| compound | space group | system | functional | work function [eV] |
|---|---|---|---|---|
| Ti2CoNi9 | P4/mmm | (111) surface | ML-r2SCAN meta-GGA | 4.7 |